Surrogate-model predictions

At the ML-predicted HSE06 level, a complex of a single Al atom replacing Cu and the Fe interstitial at nearest-neighbour separation in cuprite Cu2O (remark: shallow levels aren't counted) shows a transition level above valence band (+2/+1) of 0.83 eV. According to ML-predicted HSE06, substitutional iron on the aluminum sublattice paired with substitutional lanthanum on the aluminum sublattice in α-Al2O3 has an energy released by the reaction Fe_Al(+1) + La_Al(+1) → Fe_Al–La_Al(+2) of 0.39 eV. According to ML-r2SCAN, Nb on interstitial sites in the +2 charge state in MoS2 (bulk 2H) has a diffusion barrier of 1.55 eV. According to ML-estimated HSE06, Se at a site normally held by N immediately neighbouring O occupying one N site in orthorhombic Si2N2O has a E_B (neutral) of 2.35 eV. According to ML-HSE06, a Fe atom occupying a Ga site paired with an extra, interstitial C atom in β-Ga2O3 has an equilibrium binding energy at the host's own trapped hole's level of -0.33 eV. At the ML-predicted HSE06 level, Mg substituting for Hf paired with Re substituting for Hf in HfZrO4 [Pc] (an ordered alloy) (remark: shallow levels aren't counted) shows a distance of the -4/-5 level below the conduction band of 0.22 eV. At the surrogate HSE06 level, the Na-on-Hf substitution and O at an interstitial site side by side in monoclinic HfO2 (remark: shallow levels aren't counted) shows a (-3/-5) level measured from the valence band maximum of 3.2 eV. According to ML-HSE06, Sb on the B sublattice and B substituting for N on neighbouring sites in h-BN [P63/mmc] has a binding energy (Fermi level at the valence band's top) of 1.87 eV. According to surrogate HSE06, carbon replacing a silicon atom next to a chromium interstitial in β-Si3N4 has a pair binding energy (C_Si(-2) + Cr_i(0) → C_Si–Cr_i(-2)) of 3.11 eV. At the ML-predicted HSE06 level, Te on the Si sublattice adjacent to the O_Si substitutional defect in silicon (remark: shallow levels aren't counted) shows a location of ε(+2/+1) above the valence band edge of 0.34 eV. At the ML-estimated HSE06 level, sulfur at a selenium site beside a rhenium atom occupying a tungsten site in 2H-WSe2 [P63/mmc] shows a binding energy at E_F = the conduction band's bottom of -0.03 eV. At the estimated HSE06 level, In at a Ga site paired with a K interstitial in zinc-blende GaAs [F-43m] shows a binding energy of the +1 complex of 0.05 eV.